Machine-learning estimates, not calculations

| Crystal | Method | Remark | Result |
|---|---|---|---|
| magnesium sulfide (100) with a bismuth oxyiodide (001) overlayer | ML-predicted r²SCAN+rVV10 | - | interface separation energy 0.2 J/m² |
| hafnium nitride (100) with a LaRh2(110) overlayer | ML-predicted r²SCAN+rVV10 | - | interface separation energy 3.1 J/m² |
| Gd3GaO6(110) with a tantalum nitride (10-10) [P-6m2] overlayer | ML-predicted r²SCAN+rVV10 | this method failed a lab check: work of separation | interface separation energy 1.1 J/m² |
| CoPt(101) with an iridium(100) overlayer | ML-predicted r²SCAN+rVV10 | - | interface separation energy 4.8 J/m² |
| zirconium germanate (001) with a thorium(110) overlayer | ML-predicted r²SCAN+rVV10 | this method failed a lab check: work of separation | interface separation energy 2.5 J/m² |
| dititanium oxide (0001) with an YCu5(0001) overlayer | ML-predicted r²SCAN+rVV10 | - | interface separation energy 4.2 J/m² |
| P4/mmm CoPt(100) on Pm-3m BaSnO3(100) | ML-predicted r²SCAN+rVV10 | this method failed a lab check: work of separation | interface separation energy 2.2 J/m² |
| calcium(001) in contact with hafnium nitride (001) | ML-predicted r²SCAN+rVV10 | this method has passed no lab check, and failed one on pairs that react | work of interfacial separation per unit area 1.4 J/m² |
| indium phosphide (100) with a rhombohedral copper aluminum oxide (01-12) overlayer | ML-predicted r²SCAN+rVV10 | - | interface separation energy 0.8 J/m² |
| PtSn2(110) with a niobium tetratelluride (100) overlayer | ML-predicted r²SCAN+rVV10 | - | interface separation energy 0.6 J/m² |
| orthorhombic perovskite barium titanate (100) with an iron platinum (001) overlayer | ML-predicted r²SCAN+rVV10 | this method failed a lab check: work of separation | interface separation energy 3.4 J/m² |
| Pm-3m Ni3Ge(100) on P-43m Cu3VS4(100) | ML-predicted r²SCAN+rVV10 | this method failed a lab check: work of separation | interface separation energy 2.4 J/m² |